Estimates from a network trained on simulations for real and hypothetical materials.

Calculations on a dilute Te solute in Sn (space group I41/amd) with ML-DFT (r2SCAN) yield a dissolution energy from the elemental solute of -0.14 eV.
With ML-DFT (r2SCAN), we obtain for the (10-1) surface of Er5Cd5Cu12Ni8 (space group P21/c) a work function of 3.86 eV.
Calculations on BaMgAlHg (space group R-3m, rhombohedral) with ML-DFT (r2SCAN) yield a shear modulus of 18.6 GPa.
With ML-DFT (r2SCAN), we obtain for the (2 1 0) surface of Ni7H8 (space group Fm-3m, cubic) a work function of 4.81 eV.
With ML-hybrid DFT (HSE06), we obtain for the (001) surface of C4H3RaN2O4 (space group C2/c) (from the bulk band edges) an ionization potential (IP) of 6.75 eV.
Calculations on AgCu2AsS4 (space group I-42m) (at 300 K) with ML-DFT (r2SCAN) yield a lattice contribution to thermal conductivity in the isotopically pure limit of 1.20 W/m-K.
Calculations on C14H13Cl2NO2S (space group P2/c, monoclinic) with ML-r²SCAN+rVV10 yield an electron band mass of 6.6 m0.
Calculations on Al2Cu11 (space group I-43m) with ML-DFT (r2SCAN) yield a bulk resistivity at room temperature of 6.2 micro-ohm cm.
Calculations on the (010) surface of Ba2ZnS3 (space group C2/c) with ML-DFT (r2SCAN) yield an E_ads of NH3 (r2SCAN) of -0.61 eV.
Calculations on the 6H-SiC (0001)/Mg2Er interface with ML-r²SCAN with HSE06 band edges (remark: this method failed a lab check; 4f levels left out) yield a Schottky barrier Φ_n of 0.98 eV.
Calculations on a cubic Al (100)/rhombohedral Y2C (0001) junction with ML-r²SCAN+rVV10 (remark: this method failed a lab check) yield a separation work of 2.51 J/m2.
Calculations on ZrS3 monolayer on a Sn (100) electrode with ML-r²SCAN+rVV10 with HSE06 band edges (remark: this method failed a lab check) yield a Schottky barrier Φ_n of 0.11 eV.
With ML-DFT (r2SCAN), we obtain for FeIn2 (space group P6_222, hexagonal) (remark: without LO-TO splitting) a highest-frequency Γ mode without LO–TO splitting of 208 1/cm.
Calculations on K2BaSrAs2 (space group Pmc2_1, orthorhombic) with ML-r²SCAN+rVV10 yield an electron band mass of 0.235 m0.
Calculations on a-BiLaSrOx (Bi:La:Sr = 56:31:13) with ML-r²SCAN+rVV10 (remark: a learned potential made the glass) yield a formation energy per atom of -2.23 eV atom⁻¹.
With ML-r²SCAN+rVV10, we obtain for a tetragonal AlInAs2 (100) [zincblende (110)]/hexagonal ZrTe (10-11) junction (remark: this method failed a lab check) a separation work of 1.74 J/m2.
Calculations on Ta6HfZr2 (space group C2/m, monoclinic) with ML-DFT (r2SCAN) yield a B_0 of 153 GPa.
Calculations on the AgNbO3/PbTiO3 heterojunction on a (001) GdScO3 substrate with an ML model of a dielectric-dependent hybrid with spin–orbit coupling (remark: this method failed a lab check) yield a VBO (AgNbO3 relative to PbTiO3) of -0.27 eV.
With ML-r²SCAN with HSE06 band edges, we obtain for a substitutional aluminum impurity at the germanium site in germania (GeO2) (space group P3_121, trigonal) (in the growth regime where the defect forms most readily) (remark: further charges may be stable) a formation energy with the Fermi level at midgap of 1.46 eV.
With ML-DFT (r2SCAN), we obtain for the (0001) surface of NaNbTe2 (space group R3m, rhombohedral) an ionization potential (IP) of 1.89 eV.
Calculations on the (1 -2 0) surface of Lu4Pt3O12 (space group P1, triclinic) with ML-DFT (r2SCAN) yield a γ_surf of 1.54 J/m2.
With an ML model of a dielectric-dependent hybrid with spin–orbit coupling, we obtain for the β-Al0.25In0.25Ga1.5O3/β-Al0.75In0.5Ga0.75O3 heterojunction on a (001) β-Al0.75Ga1.25O3 substrate (remark: this method failed a lab check) a CBO (β-Al0.75In0.5Ga0.75O3 relative to β-Al0.25In0.25Ga1.5O3) of 0.00 eV.
With ML-r²SCAN+rVV10, we obtain for a-TaAlHfOx (Ta:Al:Hf = 62:20:18) (remark: a learned potential made the glass) a mass density of 7.28 g/cm3.
Calculations on GaP0.375Sb0.625/In0.3125Al0.6875P on InP(001) with ML-HSE06 with spin–orbit coupling (remark: this method failed a lab check) yield a VBO (GaP0.375Sb0.625 relative to In0.3125Al0.6875P) of 0.95 eV.